Rough figures, taken from calculations and perturbed at random

| Compound | Symmetry | Case | Theory | Remark | Result |
|---|---|---|---|---|---|
| cubic Sc2O3 | Ia-3 | Zr on Sc's site next to Zr on Sc's site | approximate HSE | - | binding energy (positive if they attract) (Zr_Sc(+1) + Zr_Sc(+1) → Zr_Sc–Zr_Sc(+2)) -0.59 eV |
| hexagonal gallium nitride | - | complex formed by the hydrogen interstitial and a substitutional scandium impurity at the gallium site | approximate HSE | - | binding energy (positive if they attract) (Fermi level at the conduction band's bottom) 0.74 eV |
| sinoite (disilicon dinitride oxide) | - | complex formed by oxygen on the nitrogen site and a substitutional fluorine impurity at the oxygen site | approximate HSE | - | transition level above valence band (0/-2) 5.11 eV |
| corundum (alumina) | - | complex formed by a substitutional germanium impurity at the aluminum site and a substitutional carbon impurity at the aluminum site | approximate HSE | C_Al–Ge_Al(-2) has rearranged away from the named sites; the host may rearrange around C_Al–Ge_Al(-2) | transition level below conduction band (0/-2) 2.57 eV |
| HfZrO4 | Pc | C on O's site next to Y on Hf's site, an ordered alloy | approximate HSE | - | transition level above valence band (+1/-1) 3.6 eV |
| HfO2 | Pca21 | N on O's site next to Ta on Hf's site | approximate HSE | - | binding energy (positive if they attract) (between neutral defects) 3.82 eV |
| zinc-blende gallium arsenide | #216 | complex formed by a substitutional zinc impurity at the gallium site and gallium on the arsenic site | approximate HSE | - | binding energy (positive if they attract) (Ga_As(-1) + Zn_Ga(-1) → Ga_As–Zn_Ga(-2)) -0.43 eV |
| cubic diamond (carbon) | - | complex formed by a substitutional phosphorus impurity and a substitutional nitrogen impurity | approximate HSE | - | binding energy (positive if they attract) (N_C(0) + P_C(+1) → N_C–P_C(+1)) 0.88 eV |
| 4H-silicon carbide | - | complex formed by a substitutional magnesium impurity at the silicon site and a substitutional aluminum impurity at the silicon site | approximate HSE | - | transition level above valence band (0/-1) 0.82 eV |
| wurtzite aluminum nitride | - | complex formed by a substitutional beryllium impurity at the aluminum site and a substitutional beryllium impurity at the aluminum site | approximate HSE | - | binding energy (positive if they attract) (Be_Al(-1) + Be_Al(0) → Be_Al–Be_Al(-1)) 0.34 eV |
| IGZO (InGaZnO₄) | #10 | complex formed by the hydrogen interstitial and a substitutional aluminum impurity at the gallium site, an ordered alloy | approximate HSE | - | binding energy (positive if they attract) (Fermi level at the valence band's top) 0.04 eV |
| In2O3 | Ia-3 | Ge migration by the vacancy mechanism, bixbyite, on In's site, paired with a vacancy of In, charge -2 | approximate r²SCAN | - | migration barrier (in all three dimensions) 2.38 eV |
| cubic Y2O3 | Ia-3 | Ge on Y's site next to N on O's site | approximate HSE | - | binding energy (positive if they attract) (Ge_Y(+1) + N_O(+3) → Ge_Y–N_O(+4)) 1.64 eV |
| diamond cubic silicon | #227 | complex formed by a substitutional selenium impurity and a substitutional antimony impurity | approximate HSE | - | transition level above valence band (+2/+1) -0.3 eV |
| BeO | P63mc | Sb migration by the interstitial mechanism, wurtzite, charge -1 | approximate HSE | - | migration barrier (within the (0 0 1) plane) 1.39 eV |
| CaF2 | Fm-3m | La on Ca's site next to interstitial F | approximate HSE | - | transition level above valence band (+1/0) 1.48 eV |
| rhombohedral lanthanum aluminate | #167 | complex formed by a substitutional nitrogen impurity at the oxygen site and a substitutional magnesium impurity at the aluminum site | approximate HSE | - | transition level below conduction band (+4/+3) 5.19 eV |
| MgO | Fm-3m | Sc on Mg's site next to Ti on Mg's site | approximate HSE | - | binding energy (positive if they attract) (Sc_Mg(+1) + Ti_Mg(+1) → Sc_Mg–Ti_Mg(+2)) -0.2 eV |
| α-quartz silica | - | complex formed by the lithium interstitial and a substitutional gallium impurity at the silicon site | approximate HSE | Ga_Si–Li_i can rearrange into a lower defect | binding energy (positive if they attract) (Ga_Si(0) + Li_i(+1) → Ga_Si–Li_i(+1)) 0.35 eV |
| ordered In₀.₅Ga₀.₅As | #115 | diffusion of arsenic-site selenium via arsenic vacancies, ordered zinc-blende, q = +2 | approximate r²SCAN | The guest and the vacancy have formal charges of one sign, so they may repel, and be kept together only by the definition | migration barrier (within the (0 0 1) plane) 2.66 eV |
| boron nitride (BN) | #194 | tin hopping between interstitial positions, hexagonal, q = +2 | approximate r²SCAN | - | migration barrier (within the (0 0 1) plane) 0.17 eV |
| α-tin monoxide | #129 | complex formed by a substitutional gallium impurity at the tin site and a substitutional fluorine impurity at the oxygen site | approximate HSE | - | transition level below conduction band (+2/0) 0.03 eV |
| tetragonal strontium titanate | #140 | complex formed by an oxygen vacancy and a substitutional aluminum impurity at the titanium site | approximate HSE | sensitive to the host's soft mode; the perfect host can distort, which the reference lacks | transition level above valence band (+2/+1) 0.36 eV |
| monoclinic zirconia | - | complex formed by a substitutional gallium impurity at the zirconium site and a substitutional carbon impurity at the oxygen site | approximate HSE | the host may rearrange around C_O–Ga_Zr(+5); C_O–Ga_Zr(+5) may not be converged; C_O(+6) may not be converged | binding energy (positive if they attract) (C_O(+6) + Ga_Zr(-1) → C_O–Ga_Zr(+5)) 2.83 eV |
| β-gallium oxide | #12 | complex formed by a substitutional iron impurity at the gallium site and a substitutional fluorine impurity at the oxygen site | approximate HSE | - | binding energy (positive if they attract) (F_O(+1) + Fe_Ga(+1) → F_O–Fe_Ga(+2)) -0.15 eV |
| zinc-blende Si₀.₅Ge₀.₅ | - | complex formed by a substitutional phosphorus impurity at the germanium site and a substitutional carbon impurity at the silicon site, an ordered alloy | approximate HSE | C_Si–P_Ge(0) can rearrange into a lower defect; C_Si(0) can rearrange into a lower defect | binding energy (positive if they attract) (C_Si(0) + P_Ge(+1) + e⁻ → C_Si–P_Ge(0)) 0.14 eV |
| zinc sulfide (ZnS) | #216 | diffusion of zinc-site silicon via zinc vacancies, zinc-blende, q = 0 | approximate r²SCAN | - | migration barrier (in all three dimensions) 2.71 eV |
| titanium nitride (TiN) | #225 | diffusion of titanium-site tin via titanium vacancies, rock-salt | approximate r²SCAN | - | migration barrier (in all three dimensions) 3.57 eV |
| germanium dioxide (GeO₂) | #136 | diffusion of germanium-site tungsten via germanium vacancies, rutile, q = -2 | approximate r²SCAN | - | migration barrier (along [0 0 1]) 4.2 eV |
| zinc-blende ZnSe | #216 | complex formed by a selenium vacancy and a substitutional indium impurity at the zinc site | approximate HSE | - | transition level above valence band (+3/+1) 0.72 eV |
| A-lanthanum oxide | - | complex formed by an oxygen vacancy and a substitutional hafnium impurity at the lanthanum site | approximate HSE | - | binding energy (positive if they attract) (Fermi level at the conduction band's bottom) 0.45 eV |
| aluminum arsenide (AlAs) | #216 | vanadium hopping between interstitial positions, zinc-blende, q = 0, unpaired electrons: 5 | approximate HSE | - | migration barrier (in all three dimensions) 0.61 eV |